Values estimated by a neural network for materials that may not exist (not first-principles results):

At the ML-r²SCAN+rVV10 level, amorphous Si8Ge10S82 (remark: a learned potential made the glass) shows a mass density ρm of 2.17 g/cm3.
At the ML-r²SCAN+rVV10 level, amorphous Ni79Zn21 oxide (remark: a learned potential made the glass) shows a mass density ρm of 5.69 g/cm3.
According to ML-r²SCAN+rVV10, glassy YOxNy (N/(N+O) = 0.11) (remark: a learned potential made the glass) has a mass density ρm of 5.04 g/cm3.
At the ML-r²SCAN+rVV10 level, amorphous Zr60Fe40 oxynitride with 45% N (remark: a learned potential made the glass) shows a mass density ρm of 5.55 g/cm3.
According to ML-r²SCAN, non-crystalline Ni₅₉Zn₄₁ (remark: a learned potential made the glass) has a mass density ρm of 8.54 g/cm3.
According to ML-r²SCAN+rVV10, glassy Sn₀.₆₄Al₀.₂₇Ge₀.₀₉O₁.₈₆₅ (remark: a learned potential made the glass) has a mass density ρm of 5.74 g/cm3.
According to ML-r²SCAN+rVV10, glassy Al₀.₃₉Hf₀.₃₃Ti₀.₁₆Ta₀.₁₂O₁.₈₆₅ (remark: a learned potential made the glass) has a mass density ρm of 6.38 g/cm3.
According to ML-r²SCAN+rVV10, glassy Ge₀.₈₈B₀.₁₂O₁.₉₄ (remark: a learned potential made the glass) has a mass density ρm of 3.45 g/cm3.
At the ML-r²SCAN+rVV10 level, glassy Hf₀.₉₄P₀.₀₆O₂.₀₃ (remark: a learned potential made the glass) shows a mass density ρm of 9.02 g/cm3.
According to ML-r²SCAN, non-crystalline B₂₁Fe₇₀Sc₉ (remark: a learned potential made the glass) has a mass density ρm of 6.63 g/cm3.
According to ML-r²SCAN, glassy Sc₃₇Si₆₃ (remark: a learned potential made the glass) has a mass density ρm of 3.41 g/cm3.
At the ML-r²SCAN+rVV10 level, amorphous Sb40Ge8Si45Se7 (remark: a learned potential made the glass) shows a mass density ρm of 4.65 g/cm3.